Machine-learning estimates, not calculations

Task: estimate the estimated r2SCAN+rVV10 result for the Ni(111)/PdSi(111) interface (remark: this method has passed no lab check, and failed one on pairs that react).
Answer: interfacial cleavage energy 3.61 J/m^2

Task: estimate the estimated r2SCAN+rVV10 result for a Co(100) [Fm-3m]/CaMg₂N₂(10-11) [P-3m1] junction (remark: this method failed a lab check: work of separation).
Answer: work of separation (WoS) 0.95 J/m^2

Task: estimate the estimated r2SCAN+rVV10 result for a BaAgSb(0001) [P6₃/mmc]/Ag₂BaSnS₄(100) [I222] junction.
Answer: work of separation (WoS) 0.65 J/m^2

Q: What does estimated r2SCAN+rVV10 give for a Cu₂SnS₃(010) [Cc]/YAlO₃(001) [Pnma] junction?
A: The work of separation (WoS) is 1.37 J/m^2.